Surrogate-model predictions

## crystalline PtTa/a-Al₂O₃
ML-DFT (r2SCAN) results
remark: a learned potential made the glass
unrelaxed work of separation: 3.06 J/m^2

## terbium ruthenium silicide (Tb₃Ru₄Si₁₂) (Cmce, no. 64), neutral vacancy on the Ru sublattice, μ_Ru at the Ru-rich limit
ML-DFT (r2SCAN) results
formation energy E_f: 3.32 eV

## tin (Sn) (I4₁/amd, no. 141), dilute solid solution of germanium
ML-DFT (r2SCAN) results
heat of solution ΔH_sol from the pure element: 0.47 eV

## PdPt₂Bi intermetallic (Imma, no. 74), (211) slab
ML-BEEF-vdW, on RPBE's structures results
S adsorption energy (BEEF-vdW): -1.17 eV

## CsSrMgGeN₃ (C2/c, no. 15)
ML-DFT (r2SCAN) results
compression modulus: 73 GPa

## TiNi2Pt (P4/mmm), neutral Ti vacancy, Ti-rich
ML-DFT (r2SCAN) results
formation energy E_f: 2.77 eV

## lanthanum niobium tungsten oxide (La₃₆NbW₅O₇₂) (P1̄, no. 2)
ML-DFT (r2SCAN) results
estimated band-gap energy: 0.00 eV

## Cs₂AlBi₂TeF₉ (P1̄, no. 2)
ML-DFT (r2SCAN) results
effective mass of holes: 2.52 mₑ